Properties predicted by machine learning for possibly hypothetical materials:

Formula  Symmetry  Method  Electron effective mass [m0]
Rb4Cu4As3PO16  P31c  ML-DFT-r2SCAN  5
CsScPuBr6 (cesium scandium plutonium bromide)  C2  ML-r²SCAN+rVV10  13
CsAc2AgPtF10  P-1  ML-DFT-r2SCAN  4
Ni4BiSb3O10  Pnna  ML-DFT-r2SCAN  1.1
C9H7N3  P-1  ML-r²SCAN+rVV10  5
CsYSnCl6 (cesium yttrium tin chloride)  P312  ML-DFT-r2SCAN  2.5
CdGa4Sb4S  I-4  ML-DFT-r2SCAN  0.05
Ca2ScTaTi3O12  P-1  ML-DFT-r2SCAN  4
Ba3Se2I2  C2/m  ML-r²SCAN+rVV10  0.6
Y12SnGe4S28  P1  ML-DFT-r2SCAN  2.5
GaGeAsTe  R3m  ML-r²SCAN+rVV10  0.25
K2Cu2NpS4  C2/m  ML-DFT-r2SCAN  6